Surrogate-model predictions

| Crystal | Theory | Work per unit area to separate the interface into two free surfaces [J m⁻²] |
|---|---|---|
| Nb$_{2}$Se(001) on AuSn(10$\bar{1}$1) | estimated r2SCAN+rVV10 | 1.08 |